Machine-learning estimates, not calculations

With estimated r2SCAN, we obtain for diffusion of interstitial zinc in C (Fd-3m) (diamond-cubic, q=0) a migration barrier of 2.64 eV.
With estimated HSE06, we obtain for a defect pair of iron replacing yttrium and a hydrogen interstitial defect in C-type Y2O3 (remark: shallow levels aren't counted) a transition level above valence band (+2/+1) of 0.78 eV.
Calculations on Cl on C's site next to F on C's site in 4H-SiC (P63mc) with ML-HSE06 yield a binding energy (positive if they attract) (Cl_C(-1) + F_C(+1) → Cl_C–F_C(0)) of 1.86 eV.
Calculations on Se on O's site next to Zn on Ge's site in alpha-quartz GeO2 (P3121) with ML-predicted HSE06 yield a binding energy (positive if they attract) (Se_O(+2) + Zn_Ge(0) → Se_O–Zn_Ge(+2)) of 4.19 eV.
With surrogate r2SCAN, we obtain for diffusion of interstitial tungsten in Cu2O (Pn-3m) (cuprite, q=0) a migration barrier of 1.01 eV.
Calculations on a defect pair of an oxygen vacancy and a chromium interstitial defect in m-ZrO2 with surrogate HSE06 (remark: shallow levels aren't counted) yield a transition level above valence band (-1/-2) of 5.01 eV.
Calculations on a defect pair of carbon replacing nitrogen and zirconium replacing silicon in β-Si3N4 with ML-estimated HSE06 yield a binding energy (positive if they attract) (C_N(0) + Zr_Si(0) → C_N–Zr_Si(0)) of -0.44 eV.
With estimated HSE06, we obtain for a defect pair of carbon replacing oxygen and a fluorine interstitial defect in hexagonal La2O3 (P-3m1) (remark: shallow levels aren't counted) a transition level above valence band (+3/+1) of 3.03 eV.
With ML-predicted HSE06, we obtain for a defect pair of aluminum replacing titanium and chlorine replacing oxygen in anatase TiO2 a binding energy (positive if they attract) (between neutral defects) of 3.49 eV.
With ML-estimated HSE06, we obtain for Mo on In's site next to W on In's site in bixbyite In2O3 (Ia-3) a binding energy (positive if they attract) (between neutral defects) of -0.29 eV.
With estimated r2SCAN, we obtain for Pt migration by the interstitial mechanism in BAs (F-43m) (zinc-blende, charge +2) a migration barrier of 1.8 eV.
Calculations on a defect pair of arsenic replacing nitrogen and the nitrogen self-interstitial in 2H-AlN with ML-estimated HSE06 yield a binding energy (positive if they attract) (between neutral defects) of 0.61 eV.
Calculations on In on Cd's site next to interstitial Fe in zinc-blende CdTe (F-43m) with surrogate HSE06 (remark: shallow levels aren't counted) yield a transition level above valence band (+3/+2) of 0.05 eV.
Calculations on a defect pair of a hydrogen interstitial defect and a nickel interstitial defect in diamond cubic Si with ML-estimated HSE06 yield a binding energy (positive if they attract) (H_i(-1) + Ni_i(0) → H_i–Ni_i(-1)) of 0.6 eV.
Calculations on a defect pair of iodine replacing oxygen and an aluminum vacancy in corundum (Al2O3) with ML-estimated HSE06 (remark: shallow levels aren't counted) yield a transition level below conduction band (+1/0) of 6.35 eV.
Calculations on diffusion of interstitial titanium in SnO (P4/nmm) (tetragonal, q=+4) with estimated r2SCAN yield a migration barrier of 1.15 eV.
With ML-predicted HSE06, we obtain for a defect pair of scandium replacing tungsten and a chlorine interstitial defect in 2H-WSe2 (remark: shallow levels aren't counted) a transition level above valence band (0/-1) of 0.32 eV.
Calculations on a defect pair of oxygen replacing sulfur and zirconium replacing molybdenum in 2H-MoS2 with ML-HSE06 yield a binding energy (positive if they attract) (Fermi level at the valence band's top) of 0.38 eV.
With ML-predicted HSE06, we obtain for Sb migration by the interstitial mechanism in CaF2 (Fm-3m) (fluorite-type, charge +1) a migration barrier of 1.21 eV.
Calculations on a defect pair of zinc replacing cerium and a copper interstitial defect in ceria (CeO2) with ML-HSE06 yield a binding energy (positive if they attract) (between neutral defects) of 4.93 eV.
With surrogate HSE06, we obtain for a defect pair of magnesium replacing gallium and molybdenum replacing gallium in beta-Ga2O3 a binding energy (positive if they attract) (Mg_Ga(-1) + Mo_Ga(+2) → Mg_Ga–Mo_Ga(+1)) of 0.87 eV.
Calculations on a defect pair of molybdenum replacing hafnium and a lithium interstitial defect in m-HfO2 with surrogate HSE06 yield a binding energy (positive if they attract) (Mo_Hf(-1) + Li_i(+1) → Mo_Hf–Li_i(0)) of 0.51 eV.
Calculations on a defect pair of a silicon vacancy and a vanadium interstitial defect in α-quartz SiO2 with ML-estimated HSE06 yield a binding energy (positive if they attract) (Fermi level at the valence band's top) of 3.24 eV.
With estimated r2SCAN, we obtain for diffusion of interstitial silicon in LiTaO3 (R3c) (rhombohedral, q=0) a migration barrier of 1.06 eV.